{"compound": "R-3m Ba3Nb2O8 (01-15) on P42/mmc platinum(II) sulfide (110)", "method": "ML-r2SCAN+rVV10", "remark": "this method failed a lab check", "work of separation [J/m²]": 1.14}
{"compound": "ScSbO4", "space_group": "P1", "method": "ML-r2SCAN, quasi-harmonic to first order", "mean linear thermal expansion at 300 K by r2SCAN [10⁻⁶/K]": 4.2}
{"compound": "InZn13", "space_group": "C2/m", "method": "ML-r2SCAN meta-GGA", "shear modulus [GPa]": 31.4}
{"compound": "CsPbRhCl6", "space_group": "P312", "method": "ML-r2SCAN+rVV10", "hole mass [m_e]": 14.8}
{"compound": "Zn3O4F2", "space_group": "C2/m", "method": "ML-r2SCAN+U", "hole mass [m_e]": 2.17}
{"compound": "a-Mg17Ta7Te29Se47", "method": "ML-r2SCAN+rVV10", "remark": "a learned potential made the glass", "density [g/cm³]": 5.07}
{"compound": "amorphous Ni35Al33La32 oxide", "method": "ML-r2SCAN+rVV10", "remark": "a learned potential made the glass", "formation energy [eV/atom]": -2.98}
{"compound": "GaAg3Ge3Sb2", "space_group": "Pm-3", "method": "ML-r2SCAN meta-GGA", "remark": "without LO-TO splitting", "top optical phonon [cm⁻¹]": 200}
{"compound": "amorphous C89Si11 oxide", "method": "ML-r2SCAN with HSE06's shift", "remark": "a learned potential made the glass; this method failed a lab check", "predicted Tauc gap [eV]": 6.78}
{"compound": "lanthanum scandate/PbSn0.75Hf0.25O3 heterostructure on SrHf0.25Sn0.75O3(001)", "method": "an ML model of a dielectric-dependent hybrid with spin–orbit coupling", "remark": "this method failed a lab check", "hole barrier from the first layer into the second [eV]": -0.59}
{"compound": "Ta21Ti10Nb7Al7", "space_group": "C2/m", "method": "ML-r2SCAN meta-GGA", "shear modulus [GPa]": 58}
{"compound": "Pmn21 silver thiophosphate (010)/F-43m boron nitride (100) interface", "method": "ML-r2SCAN+rVV10 with HSE06 band edges", "valence offset (film less substrate) [eV]": 0.78}
{"compound": "ordered ScS0.8Se0.2", "space_group": "P6/mmm", "method": "ML-r2SCAN+rVV10", "shear modulus [GPa]": 60}
{"compound": "Pt2Ga3/gallium arsenide (100) metal-semiconductor junction", "method": "ML-r2SCAN with HSE06 band edges", "remark": "this method failed a lab check", "electron barrier [eV]": 0.74}
{"compound": "Cs3SeS2", "space_group": "Pbam", "method": "ML-r2SCAN+rVV10", "energy of formation [eV per atom]": -1.15}
{"compound": "Ba2YbInSe5", "space_group": "Imm2", "method": "ML-r2SCAN+rVV10", "predicted band gap [eV]": 0.05}
{"compound": "Ni2SnF8", "space_group": "P-1", "method": "ML-r2SCAN and r2SCAN+rVV10", "static permittivity": 5.42}
{"compound": "Sc3AlB4O12", "space_group": "R3c", "system": "interstitial O, in the growth that favours it most", "method": "ML-r2SCAN with HSE06 band edges", "remark": "further charges may be stable", "formation energy with Fermi level in mid gap [eV]": 2.21}
{"compound": "bilayer SrZrBr6", "method": "ML-r2SCAN+rVV10", "remark": "this method failed a lab check", "work of separation [J/m²]": 0.221}
{"compound": "Bi(0001) on KCl(001) (rock salt structure)", "method": "ML-r2SCAN+rVV10", "remark": "this method failed a lab check", "work of separation [J/m²]": 0.19}
{"compound": "La3ScMg4", "space_group": "P4/mmm", "method": "ML-r2SCAN meta-GGA", "plasma frequency [eV]": 2.68}
{"compound": "BiPtRh2O6 (010) surface", "space_group": "Cmmm", "method": "ML-r2SCAN meta-GGA", "surface energy [J/m²]": 1.05}
{"compound": "GaO", "space_group": "Immm", "system": "temperature: 300", "method": "ML-r2SCAN meta-GGA", "mean lattice thermal conductivity with one isotope of each element at 300 K by the Boltzmann equation in r2SCAN [W/(m K)]": 24.0}
{"compound": "InSb0.125As0.875/Ga0.5In0.5As heterostructure on In0.125Al0.875Sb(001)", "method": "ML-HSE06 with spin–orbit coupling", "remark": "this method failed a lab check", "hole barrier from the first layer into the second [eV]": -0.10}